Machine-learning estimates, not calculations

ML-r2SCAN predicts that interstitial Sn diffusion in ZrO2 (P21/c) (monoclinic, charge +2) has a migration energy of 2.41 eV.
ML-r2SCAN gives Ru migration by the interstitial mechanism in TiO2 (P42/mnm) (rutile, charge 0) an activation energy for migration of 1.37 eV.
ML-predicted HSE06 predicts that interstitial Pt diffusion in ZnTe (F-43m) (zinc-blende, charge +1) has a kinetic barrier to long-range diffusion of 0.47 eV.
surrogate r2SCAN gives As_int(+1) in ZnSe (F-43m) (zinc-blende) a diffusion barrier of 0.59 eV.
ML-estimated HSE06 predicts that the -1 state of N(i) in cuprite Cu2O has a migration energy of 1.19 eV.
surrogate r2SCAN gives As_int in the +1 charge state in 4H-SiC a migration energy of 2.46 eV.
estimated HSE06 gives Ga(i) in the +3 charge state in zircon, ZrSiO4 a migration barrier of 0.32 eV.
ML-predicted r2SCAN gives Mn migration by the interstitial mechanism in BAs (F-43m) (zinc-blende, charge +1) a rate-limiting migration barrier of 1.97 eV.
estimated r2SCAN predicts that vacancy-mediated H diffusion in NiSi2 (Fm-3m) (fluorite-type, on Ni's site, paired with a vacancy of Ni) has a migration enthalpy of 1.86 eV.
ML-predicted r2SCAN gives the W interstitial in the +6 charge state in YOF (R-3m) (rhombohedral) a kinetic barrier to long-range diffusion of 2.49 eV.
ML-predicted HSE06 gives the -1 state of N_O with a neighbouring V_O in GeO2 (rutile) a hopping barrier for long-range diffusion of 3.88 eV.
estimated HSE06 gives diffusing Se interstitials in the -2 charge state in La2O3 (hexagonal) a migration barrier of 0.93 eV.
ML-estimated r2SCAN gives Ge migration by the interstitial mechanism in Si (Fd-3m) (diamond-cubic, charge -2) a diffusion barrier of 0.77 eV.
ML-estimated HSE06 predicts that interstitial Pd atoms in charge state +1 in ZnS (zinc-blende) has a rate-limiting migration barrier of 0.34 eV.
estimated r2SCAN gives the +3 state of the Y interstitial in MoS2 (P63/mmc) (bulk 2H) a hopping barrier for long-range diffusion of 1.46 eV.
surrogate r2SCAN gives substitutional Hf on the Ga sublattice diffusing with a Ga vacancy, q = -2 in GaP (F-43m) (zinc-blende) a long-range migration barrier of 2.11 eV.
estimated r2SCAN gives vacancy-mediated Ru diffusion in TaN (P-6m2) (WC-type, on N's site, paired with a vacancy of N) a diffusion barrier of 5 eV.
ML-estimated r2SCAN predicts that Se(i)(-2) in Y3Al5O12 (garnet) has an activation energy for migration of 1.14 eV.
ML-HSE06 predicts that the +4 state of Zr on interstitial sites in SnO (P4/nmm) (tetragonal) has a diffusion barrier of 1.37 eV.
estimated HSE06 predicts that Re migration by the interstitial mechanism in HfSiO4 (I41/amd) (zircon-type, charge 0) has a hopping barrier for long-range diffusion of 1.21 eV.
ML-predicted r2SCAN gives diffusing Mn interstitials in the +1 charge state in SnO2 (rutile) a migration enthalpy of 0.51 eV.
estimated r2SCAN predicts that the interstitial Al atom in the -1 charge state in cubic BN has a migration energy of 2.64 eV.
ML-r2SCAN gives the Zn_Y-V_Y pair [-3] in bixbyite Y2O3 a long-range migration barrier of 2.38 eV.
ML-estimated HSE06 predicts that the Au interstitial, q = +1 in monoclinic HfO2 has a hopping barrier for long-range diffusion of 2.5 eV.
ML-r2SCAN gives iron migration by the interstitial mechanism in Al2O3 (R-3c) (corundum, charge +1) a migration barrier of 2.7 eV.
surrogate r2SCAN gives Y_N with a neighbouring V_N in rock-salt ZrN a kinetic barrier to long-range diffusion of 3.68 eV.
ML-predicted r2SCAN gives vacancy-assisted Se on Ru sites (with V_Ru) in Ru (P63/mmc) (hcp) a rate-limiting migration barrier of 2.02 eV.
surrogate r2SCAN predicts that N-site Re with an adjacent N vacancy in TiN (Fm-3m) (rock-salt) has a diffusion barrier of 3.74 eV.
surrogate r2SCAN predicts that the I_O–V_O complex in charge state +1 in tetragonal SrTiO3 has a diffusion barrier of 2.3 eV.
ML-estimated r2SCAN predicts that migration of interstitial cobalt in AlN (P63mc) (wurtzite, charge +2) has a migration energy of 1.57 eV.
ML-estimated HSE06 gives C on the O site paired with a O vacancy in the 0 charge state in In2O3 (Ia-3) (bixbyite) a migration barrier of 2.05 eV.
estimated r2SCAN predicts that diffusing I interstitials carrying total charge -1 in crystalline InGaZnO4, with Ga and Zn ordered in rows has a migration barrier of 0.93 eV.